{"formula": "a-Si₀.₇₆Ca₀.₂₄O₀.₈₈N₀.₅₉", "xc": "ML-r2SCAN", "remark": "a learned potential made the glass", "formation energy [eV/atom]": -2.24}
{"formula": "orthorhombic Y₄Ni₂C₅(121) slab", "sg": "Pmm2", "xc": "ML-r2SCAN", "work function [eV]": 3.12}
{"formula": "Ir₂P on InAlP₂(001)", "xc": "ML-r2SCAN", "interface energy [J/m²]": 0.70}
{"formula": "monoclinic MgPNS₂", "sg": "P2₁/c", "case": "neutral vacancy on the N sublattice, N-rich", "xc": "ML-r2SCAN", "formation energy [eV]": 2.83}
{"formula": "orthorhombic Co₅CuNiRhAu₂", "sg": "Cmmm", "xc": "ML-r2SCAN", "estimated band gap [eV]": 0.00}
{"formula": "orthorhombic RbNbB₂O₆(010) slab", "sg": "Pmn2₁", "xc": "ML-r2SCAN+rVV10", "ionization energy [eV]": 6.33}
{"formula": "Ca(111) on Sr-ended SrZrO3(101) (orthorhombic perovskite structure)", "xc": "ML-r2SCAN+rVV10 with HSE06 band edges", "electron barrier [eV]": 0.69}
{"formula": "orthorhombic ZnIn₂SiAs₄", "sg": "Cmmm", "xc": "ML-r2SCAN+rVV10", "mean lattice thermal conductivity with one isotope of each element at 300 K by the Boltzmann equation in r2SCAN [W/(m K)]": 4.2}
{"formula": "monoclinic Y₅BiTe₅(001) slab", "sg": "C2/m", "xc": "ML-r2SCAN", "work function [eV]": 3.80}
{"formula": "orthorhombic LaGaO₃(001) covered by cubic InSb(110)", "xc": "ML-r2SCAN+rVV10 with HSE06 band edges", "valence offset (film less substrate) [eV]": 3.34}
{"formula": "cubic Ag₃TaS₄", "sg": "P4̄3m", "case": "vanadium replacing Ta", "xc": "ML-HSE06", "remark": "further charges may be stable", "transition level above valence band (0/-1) [eV]": 1.61}
{"formula": "a-SiO₂-Na₂O-P₂O₅-BaO (molar ratio 60.9:19.2:13.2:6.6)", "xc": "ML-r2SCAN+rVV10", "remark": "a learned potential made the glass", "density [g/cm³]": 2.56}
{"formula": "triclinic Ca(Cl₂PO₄)₂·Cl₂O(010) slab", "sg": "P1̄", "case": "from the bulk band edges", "xc": "ML-HSE06", "ionization energy [eV]": 8.59}
{"formula": "BaCoSeO6", "sg": "P312", "xc": "ML-r2SCAN+U", "remark": "without LO-TO splitting", "highest zone-center phonon frequency [cm-1]": 712}
{"formula": "tetragonal CaMnTc₂O₆", "sg": "P4₂/nmc", "case": "neutral vacancy on the O sublattice, O-rich", "xc": "ML-r2SCAN", "formation energy [eV]": 4.54}
{"formula": "hexagonal Cs₂SnGe₃O₉(112̄0) slab", "sg": "P6₃/m", "xc": "ML-r2SCAN", "surface energy [J/m2]": 0.99}
{"formula": "orthorhombic Gd₅Lu₃O₁₂", "sg": "I2₁2₁2₁", "xc": "ML-r2SCAN", "bulk modulus [GPa]": 151}
{"formula": "Hf₃Ti/a-ZrO₂ interface", "xc": "ML-r2SCAN", "remark": "a learned potential made the glass; this method failed a lab check", "effective work function [eV]": 3.71}
{"formula": "tetragonal NbAl₃Pd₃₁Pt₉", "sg": "I4/mmm", "xc": "ML-r2SCAN", "formation energy [eV/atom]": -0.27}
{"formula": "monoclinic LaCuGa₁₁", "sg": "C2/m", "xc": "ML-r2SCAN", "formation energy [eV/atom]": -0.10}
{"formula": "cubic Sr₆TiO₈", "sg": "Fm3̄m", "case": "Br replacing O", "xc": "ML-r2SCAN with HSE06 band edges", "remark": "further charges may be stable", "transition level above valence band (+1/0) [eV]": 3.76}
{"formula": "Bi4Ge5O14(CO4)", "sg": "Pm", "case": "B on C's site", "xc": "ML-r2SCAN with HSE06 band edges", "remark": "further charges may be stable", "transition level above valence band (0/-1) [eV]": 1.00}
{"formula": "triclinic C₁₂H₁₂O₇", "sg": "P1̄", "case": "neutral vacancy on the O sublattice, O-rich", "xc": "ML-HSE06", "formation energy [eV]": 2.34}
{"formula": "Ni(001)–MoO₂(010) interface", "xc": "ML-r2SCAN+rVV10", "remark": "this method failed a lab check", "work of separation [J/m²]": 2.27}
{"formula": "tetragonal Ca₃Zr₁₀Re₃Pt₆", "sg": "P4/mmm", "xc": "ML-r2SCAN", "shear modulus [GPa]": 50}
{"formula": "AuZn/a-SiO₂ interface", "xc": "ML-r2SCAN", "remark": "a learned potential made the glass; this method failed a lab check", "effective work function [eV]": 4.18}
{"formula": "amorphous C91Zr9 oxide", "xc": "ML-r2SCAN+rVV10", "remark": "a learned potential made the glass", "density [g/cm³]": 3.08}
{"formula": "hexagonal Fe₂(HAsO₃)₃", "sg": "P6₃/m", "case": "neutral vacancy on the O sublattice, O-rich", "xc": "ML-r2SCAN+U", "formation energy [eV]": 2.82}
{"formula": "tetragonal Zn₄MnTe₄Se", "sg": "I4̄", "xc": "ML-r2SCAN+rVV10 and PBEsol+U", "static dielectric constant": 10.9}
{"formula": "CoSi₂(111)/ML MoTe₂ junction", "xc": "ML-r2SCAN+rVV10 with HSE06 band edges", "remark": "this method failed a lab check", "electron barrier [eV]": 1.08}
{"formula": "rhombohedral Tm₄B₃S(011̄8) slab", "sg": "R3̄m", "xc": "ML-r2SCAN", "surface energy [J/m2]": 1.09}
{"formula": "hexagonal ZnAgSb", "sg": "P6₃/mmc", "case": "Ag–Sb antisite pair, charge: 0", "xc": "ML-r2SCAN+rVV10", "energy to exchange two nearby atoms [eV]": 0.93}